The numbers that follow are not calculations or measurements: all are machine-learned estimates of what the specified method would give. Some random noise has been added.

In ML-estimated HSE, the pair binding energy associated with substitutional Bi on the S site and an adsorbed N atom side by side in single-layer WS2 (remark: all defects neutral) is 0.1 eV.
Applied to W on Si's site next to interstitial Ni in diamond cubic Si (Fd-3m), ML-estimated HSE gives the association energy (isolated defects minus complex) for neutral defects as about 2.8 eV.
Going by ML-estimated r²SCAN, the interface segregation energy (referenced to the dopant inside the semiconductor, negative if the best interface site attracts it) for the Ta_i defect at the Si(110) face beneath a layer of Ni3Ge (remark: an idealized interface) should be -3.2 eV.
Density functional theory with ML-estimated r²SCAN puts the relaxed work of separation (impurity left on the energetically preferred surface) for orthorhombic perovskite-type LaInO3(010) covered first with O at 5.9 atoms per nm² and then with Ag(111) (remark: not checked against measurements) at 1.51 J/m².
This section concerns B at an interstitial site complexed with Ca on a lattice site in germanium, whose Eb for neutral defects (positive if bound) in ML-estimated HSE is about 3.68 eV.
Next is the Mo(110)/rock salt-type ZrN(110) boundary decorated with 13.5 H atoms per square nanometre (remark: not checked against measurements), where ML-estimated r²SCAN puts the relaxed interfacial work of separation at about 2.03 J/m².
